CuBi₂KS₄ (Cmc2₁), phosphorus dopant on a sulfur site (P_S) / ML-r²SCAN with HSE06 band edges (remark: further charges may be stable) / transition level above valence band (0/-1): 0.26 eV
NiTb₂Sb₄ (Cmcm) / ML-r²SCAN+rVV10, quasi-harmonic to first order / mean linear thermal expansion at 300 K by r2SCAN: 11.9 10⁻⁶/K
Al₄Mo₂Gd (I4/mmm) / ML-r2SCAN / shear modulus: 87 GPa
Ca₃B₃Ir₂TaO₁₄ (P321), (101̄0) slab / ML-r2SCAN / ionization potential: 5.52 eV
NiAl(110)/lithium niobate-type LiTaO₃(101̄0) interface / ML-r²SCAN+rVV10 with HSE06 band edges / electron barrier: 1.10 eV
SbAs₃Se₆ (P2₁/m), (100) slab, from the bulk band edges / ML-HSE06 / ionization potential: 5.12 eV
SnGa₂Tm₂ (P4/mbm), neutral gallium monovacancy (V_Ga), Ga-rich / ML-r2SCAN / formation energy: 1.15 eV
β-ScInₓGa₁₋ₓO₃ (x = 0.25)/β-(AlₓIn₁₋ₓ)₂O₃ (x = 0.75) interface, (001) orientation, at the in-plane lattice constant of β-Ga₂O₃ / an ML model of a dielectric-dependent hybrid + spin-orbit coupling (remark: this method failed a lab check) / hole barrier from the first layer into the second: 0.27 eV
a-SiO₂/a-HfO₂ heterostructure with a ternary oxide interlayer of 75 cation% V and 25 cation% C / ML-r2SCAN (remark: a learned potential made the glass; this method failed a lab check; the HfO2 is largely crystalline) / threshold shift: -0.279 V
TiRu/diamond(111) / ML-r2SCAN / interface energy: 3.28 J/m²
Fm-3m Rb2SnCl6(100) on P43212 Y2Ge2O7(100) / ML-r²SCAN+rVV10 with HSE06 band edges / valence offset (film less substrate): 0.99 eV
In0.1875Al0.125Ga0.6875As/Zn0.375Mg0.625S on GaAs(001) / ML-HSE06 + spin-orbit coupling (remark: this method failed a lab check) / electron barrier from the first layer into the second: 0.43 eV